Compound  Symmetry  System  Method  Remark  Result
ordered Mg0.5Cd0.5Se  R3m, rhombohedral  -  ML-r²SCAN+rVV10  -  B0 52 GPa
Ba2NiUO6  I4/m, tetragonal  -  ML-r²SCAN+U and HSE06  -  electronic part of the relative permittivity (εel) 4.4
CoIr  P4/mmm, tetragonal  iridium vacancy diffusion, path: the easiest  ML-r²SCAN on a learned potential's paths  -  migration energy 2.1 eV
MgNiSb (110)  F-43m, cubic  -  ML-r²SCAN  -  work function Φ 4.3 eV
interface of In0.375Al0.625As0.625P0.375 with InAlAs (In fraction 0.4375), pseudomorphic on InP(001)  -  -  ML-HSE06 + SOC  this method failed a lab check  CBO (In0.4375Al0.5625As − In0.375Al0.625As0.625P0.375) -0.2 eV
wurtzite-derived Mg2PN3  -  carbon substituting for nitrogen, growth conditions giving the lowest defect formation energy  ML-r²SCAN with HSE06 band edges  further charges may be stable  defect formation enthalpy with the Fermi energy at midgap 1.2 eV
Bi7RhSi8O28  P1, triclinic  -  ML-r²SCAN  -  elastic shear modulus 44 GPa
amorphous As46Ge16Ta38  -  -  ML-r²SCAN+rVV10  a learned potential made the glass  E-modulus 92 GPa
a-(TiO2)0.682(Ta2O5)0.156(ZrO2)0.162  -  -  ML-r²SCAN  a learned potential made the glass  static dielectric constant 26
Ga(010) on LaScO3(010) (orthorhombic perovskite structure)  -  -  ML-r²SCAN+rVV10  this method failed a lab check  work of separation 1.3 J m⁻²
Pr10Sn3Sb3  P-62m, hexagonal  -  ML-r²SCAN+rVV10  -  formation energy per atom -1.0 eV per atom
Hf(10-10)/single-layer GaSe junction  -  -  ML-r²SCAN+rVV10 with HSE06 band edges  this method failed a lab check  n-type Schottky barrier height 1.8 eV
a-Ti0.9Al0.1O1.95/single-layer MoSe2  -  -  ML-r²SCAN with hybrid band edges  a learned potential made the glass; this method failed a lab check  electron tunneling barrier 0.0 eV
Sr7Sn(GaO3)6  R-3, rhombohedral  -  ML-r²SCAN  -  lattice contribution to the thermal conductivity at 300 K (directional average, single isotope per element, r2SCAN + BTE) 1.2 W m⁻¹ K⁻¹
Al3V5Fe7Mo6Rh6  P4/mmm, tetragonal  -  ML-r²SCAN  -  ħω_p 2.8 eV
Y3Te3O  I4/mmm, tetragonal  -  ML-r²SCAN  -  elastic shear modulus 31 GPa